Machine-learning estimates, not calculations

Crystal  Symmetry  System  Theory  Remark  Result
alpha-GaN  -  Coᵢ-Cd_Ga pair  ML-hybrid DFT (HSE06)  shallow levels aren't counted  (1+/2+) CTL above the VBM 0.53 eV
ZnGaInO₄  P2/m  Ca_In-Ba_Ga pair, an ordered alloy  ML-estimated hybrid DFT (HSE06)  shallow levels aren't counted  (0/1+) CTL above the VBM 0.35 eV
wurtzite AlN  -  Coᵢ-Al_N pair  surrogate hybrid DFT (HSE06)  shallow levels aren't counted  (5+/6+) CTL above the VBM 0.61 eV
sapphire (Al₂O₃)  -  Cᵢ-Cl_O pair  estimated hybrid DFT (HSE06)  shallow levels aren't counted  (2+/3+) CTL above the VBM 2.14 eV
α-quartz SiO₂  P3₂21  Te_O-N_O pair  surrogate hybrid DFT (HSE06)  shallow levels aren't counted  (1+/2+) CTL above the VBM 1.16 eV
HfO₂  Pca2₁  Cuᵢ-C_O pair  ML-predicted hybrid DFT (HSE06)  shallow levels aren't counted  (3+/5+) CTL above the VBM 2.67 eV
beta-Si₃N₄  P6₃/m  V_N-Sn_Si pair  ML-estimated hybrid DFT (HSE06)  shallow levels aren't counted  (0/1+) CTL above the VBM 2.56 eV
3C-SiC  F-43m  Zn_Si-P_Si pair  ML-estimated hybrid DFT (HSE06)  shallow levels aren't counted  (1-/0) CTL above the VBM 0.71 eV
m-ZrO₂  -  Oᵢ-La_Zr pair  surrogate hybrid DFT (HSE06)  shallow levels aren't counted  (3-/1-) CTL above the VBM 2.65 eV
rutile SnO₂  P4₂/mnm  Mg_Sn-Ca_Sn pair  ML-hybrid DFT (HSE06)  shallow levels aren't counted  (0/1+) CTL above the VBM 0.26 eV
cubic Sc2O3  Ia-3  Mo on Sc's site next to Zn on Sc's site  ML-predicted hybrid DFT (HSE06)  shallow levels aren't counted  (1-/0) CTL above the VBM 4.53 eV
2H-MoS₂  -  Hᵢ-Clᵢ pair  ML-hybrid DFT (HSE06)  shallow levels aren't counted  (0/2+) CTL above the VBM 0.27 eV
ordered Hf₀.₅Zr₀.₅O₂  Pc  V_O-As_Zr pair, an ordered alloy  ML-predicted hybrid DFT (HSE06)  shallow levels aren't counted  (1+/3+) CTL above the VBM 2.93 eV
rutile GeO2  P42/mnm  Ta on Ge's site next to interstitial Mn  ML-hybrid DFT (HSE06)  shallow levels aren't counted  (4+/5+) CTL above the VBM 0.16 eV
Si2N2O  Cmc21  Ba on Si's site next to a vacancy of Si  ML-predicted hybrid DFT (HSE06)  shallow levels aren't counted  (2-/1-) CTL above the VBM 3.16 eV
hafnon (HfSiO₄)  -  Y_Si-Cu_Si pair  estimated hybrid DFT (HSE06)  shallow levels aren't counted  (3-/2-) CTL above the VBM 2.72 eV
sphalerite ZnSe  -  Niᵢ-V_Se pair  estimated hybrid DFT (HSE06)  shallow levels aren't counted  (0/2+) CTL above the VBM 1.28 eV
rhombohedral AlLaO₃  R-3c  Liᵢ-Nb_Al pair  ML-estimated hybrid DFT (HSE06)  shallow levels aren't counted  (0/1+) CTL above the VBM 5.28 eV
c-In₂O₃  -  Mg_In-Ag_In pair  estimated hybrid DFT (HSE06)  shallow levels aren't counted  (3-/2-) CTL above the VBM 2.04 eV
diamond cubic Si  Fd-3m  interstitial N next to interstitial vanadium (V, which isn't a vacancy)  ML-hybrid DFT (HSE06)  shallow levels aren't counted  (0/1+) CTL above the VBM 0.7 eV
tetragonal TiSrO₃  I4/mcm  Niᵢ-Re_Ti pair  ML-estimated hybrid DFT (HSE06)  shallow levels aren't counted  (3+/4+) CTL above the VBM 2 eV
ceria (CeO₂)  -  Feᵢ-Y_Ce pair  ML-estimated hybrid DFT (HSE06)  shallow levels aren't counted  (1+/2+) CTL above the VBM 1.78 eV
zincblende InP  -  O_P-Li_In pair  ML-predicted hybrid DFT (HSE06)  shallow levels aren't counted  (1-/0) CTL above the VBM 0.13 eV
diamond-cubic Ge  -  interstitial vanadium next to a P substitutional  surrogate hybrid DFT (HSE06)  shallow levels aren't counted  (0/1+) CTL above the VBM 0.55 eV